# ML estimates for real and hypothetical materials

monoclinic KLiNaO$_{4}$RbTi (space group No. 14); ML-DFT (r2SCAN); predicted VBM–CBM gap: 4.57 eV
RuIrSb5Te (space group C2/m); ML-DFT (r2SCAN); predicted VBM–CBM gap: 0.25 eV
hexagonal BaGa$_{4}$O$_{7}$ (space group No. 194); ML-DFT (r2SCAN); predicted VBM–CBM gap: 3.21 eV
K3Ag2F7 (space group Ccce); ML-DFT (r2SCAN); predicted VBM–CBM gap: 0.00 eV
triclinic HO$_{5}$PdV (space group No. 2); ML-DFT (r2SCAN); predicted VBM–CBM gap: 1.08 eV
orthorhombic BeCo$_{2}$FeSi$_{2}$ (space group No. 65); ML-DFT (r2SCAN); predicted VBM–CBM gap: 0.00 eV
HfIn8Te3PdPb3 (space group P-3m1); ML-r²SCAN+rVV10; predicted VBM–CBM gap: 0.00 eV
orthorhombic Au$_{4}$Cu$_{2}$NiPt$_{10}$W$_{2}$ (space group No. 47); ML-DFT (r2SCAN); predicted VBM–CBM gap: 0.00 eV